Estimated by a model fitted to DFT

Compound & Functional & Remark & Ideal work of separation [J/m2] \\
\hline
YRh2(111) on top of rhombohedral LaAlO3(10-11) & surrogate r2SCAN+rVV10 & this method failed a lab check: work of separation & 2.19 \\